Machine-learning estimates, not calculations

titanium carbide (100)/Ru2B3(10-11) junction / ML-estimated r2SCAN+rVV10 / work of separation per unit area 3.3 J/m2
P63/mmc Tb(0001) on Pnma YF3(010) / ML-estimated r2SCAN+rVV10 (remark: this method failed a lab check: work of separation) / work of separation per unit area 0.9 J/m2
Fm-3m Rh2P(100) on P63/mmc Hf(0001) / ML-estimated r2SCAN+rVV10 / work of separation per unit area 5.9 J/m2
niobium(110)/RbDyS2(11-20) junction / ML-estimated r2SCAN+rVV10 (remark: this method failed a lab check: work of separation) / work of separation per unit area 1.7 J/m2
CaSnF6(11-20)/CaPdF6(01-12) junction / ML-estimated r2SCAN+rVV10 / work of separation per unit area 0.6 J/m2
nickel arsenide (10-10)/YAg(111) junction / ML-estimated r2SCAN+rVV10 / work of separation per unit area 3.1 J/m2
BiCuS2(001)/LaAsTe(001) junction / ML-estimated r2SCAN+rVV10 / work of separation per unit area 0.7 J/m2
potassium fluoride (100)/rhombohedral lanthanum aluminate (11-20) junction / ML-estimated r2SCAN+rVV10 / work of separation per unit area 0.5 J/m2
Pnma Pd3B(110) on I4/mmm In(001) / ML-estimated r2SCAN+rVV10 / work of separation per unit area 2.7 J/m2
R-3m NaRhO2(0001) on Immm Na2PtO2(011) / ML-estimated r2SCAN+rVV10 / work of separation per unit area 1.5 J/m2
gold(111) in contact with calcium titanate (100) / ML-estimated r2SCAN+rVV10 (remark: this method failed a lab check: a work of adhesion's change between two substrates) / interface separation energy 0.6 J/m2
iron(100)/bismuth oxyselenide (103) junction / ML-estimated r2SCAN+rVV10 (remark: this method failed a lab check: work of separation) / work of separation per unit area 1.9 J/m2
SrMg2Bi2(10-11)/zinc monoarsenide (010) junction / ML-estimated r2SCAN+rVV10 / work of separation per unit area 0.9 J/m2
tantalum nitride (10-10) (P-6m2)/zinc orthostannate (001) [spinel (100)] junction / ML-estimated r2SCAN+rVV10 (remark: this method failed a lab check: work of separation) / work of separation per unit area 1.8 J/m2
diiron boride (001)/Sc3InN(100) junction / ML-estimated r2SCAN+rVV10 / work of separation per unit area 3.2 J/m2
Cmcm YSi(111) on Pnma ThSe2(100) / ML-estimated r2SCAN+rVV10 (remark: this method failed a lab check: work of separation) / work of separation per unit area 1 J/m2